| formula | symmetry | functional | estimated VBM–CBM gap [eV] |
|---|---|---|---|
| Ba2V6O15(TeO3)2 | C2/m, no. 12 | ML-GW (G₀W₀@r2SCAN) | 4.24 |
| La2PoTeF2 | P4/m, no. 83 | ML-GW (G₀W₀@HSE06) | 2.20 |
| CuLa2GeC2O4F12 | P-1, no. 2 | ML-hybrid DFT (HSE06) | 4.96 |
| Rb4Na22Ag11Cl2 | Pmmn | ML-hybrid DFT (HSE06) | 0.00 |
| MgSb2I2 | P-3m1, no. 164 | ML-hybrid DFT (HSE06) | 1.30 |
| ordered Hg0.25Zn0.75O | Pmn2_1, no. 31 | ML-hybrid DFT (HSE06) | 1.19 |
| Cs3KRb8B16Pt4 | Cm, no. 8 | ML-hybrid DFT (HSE06) | 1.30 |
| Sr4Ca2V5MoO18 | P4/mmm, no. 123 | ML-hybrid DFT (HSE06) | 0.04 |